Surrogate-model predictions

Task: estimate the ML-estimated DFT-r2SCAN result for diffusion of the Fe_Zr-Vac_Zr complex in zirconium dioxide (ZrO₂) (space group No. 14) (monoclinic, triply negative).
Answer: migration barrier 2.69 eV

Task: estimate the surrogate DFT-HSE06 result for I on C's site next to Sn on C's site in C (space group Fd-3m) (remark: shallow levels aren't counted).
Answer: transition level above valence band (+2/+1) 1.89 eV

Q: What does estimated DFT-HSE06 give for the vacancy–Zn complex (Vac_In–Zn_In) in c-indium(III) oxide (remark: shallow levels aren't counted)?
A: The transition level above valence band (+1/0) is 1.03 eV.

Task: estimate the estimated DFT-HSE06 result for the N–Ga complex (N_B–Ga_B) in h-boron nitride (space group No. 194).
Answer: binding energy (positive if they attract) (Ga_B(-2) + N_B(0) → Ga_B–N_B(-2)) 1.44 eV

Q: What does surrogate DFT-r2SCAN give for diffusion of the Si_N-Vac_N complex in tantalum mononitride (TaN) (space group No. 187) (WC-type)?
A: The migration barrier is 5.24 eV.

Task: estimate the estimated DFT-HSE06 result for the H–Ga complex (Hᵢ–Ga_C) in zincblende silicon carbide.
Answer: binding energy (positive if they attract) (between neutral defects) 2.56 eV

Q: What does estimated DFT-HSE06 give for the H–Se complex (Hᵢ–Se_O) in α-quartz silicon dioxide (remark: shallow levels aren't counted)?
A: The transition level above valence band (+2/+1) is 0.22 eV.

Task: estimate the surrogate DFT-HSE06 result for B on Ga's site next to Si on N's site in wurtzite GaN (space group P63mc).
Answer: binding energy (positive if they attract) (between neutral defects) 1.26 eV

Task: estimate the surrogate DFT-HSE06 result for Mn on Ce's site next to interstitial Be in ceria (CeO2) (space group Fm-3m) (remark: shallow levels aren't counted).
Answer: transition level above valence band (+4/+3) 0.43 eV

Task: estimate the surrogate DFT-HSE06 result for the vacancy–W complex (Vac_Ca–W_Ca) in alpha-calcium fluoride (remark: shallow levels aren't counted).
Answer: transition level above valence band (-1/-2) 7.45 eV

Q: What does ML-estimated DFT-HSE06 give for Te on Ge's site next to interstitial O in diamond-cubic Ge (space group Fd-3m)?
A: The binding energy (positive if they attract) (Te_Ge(+2) + O_i(0) → Te_Ge–O_i(+2)) is 0.11 eV.

Task: estimate the surrogate DFT-HSE06 result for the Pd–Ga complex (Pd_Si–Ga_Si) in diamond cubic silicon (space group No. 227) (remark: shallow levels aren't counted).
Answer: transition level above valence band (0/-1) 0.78 eV